Machine-learning estimates, not calculations

We ran ML-predicted r2SCAN+rVV10 on the hexagonal Er(0001)/hexagonal MoTe₂(0001) interface (remark: this method failed a lab check: work of separation) and found that its work of separation W_sep is 1.85 J m-2.

When the trigonal ZrTe₂(0001)/orthorhombic NiB(111) interface is calculated with ML-predicted r2SCAN+rVV10, the work of separation W_sep is 0.57 J m-2.

We ran ML-predicted r2SCAN+rVV10 on Pm-3n W(111) on Fm-3m Co2MnSi(111) and found that its work of separation W_sep is 6.25 J m-2.

We ran ML-predicted r2SCAN+rVV10 on the tetragonal Mo₂B(211)/trigonal Co₂AlSi₂(011̄1) interface and found that its work of separation W_sep is 3.88 J m-2.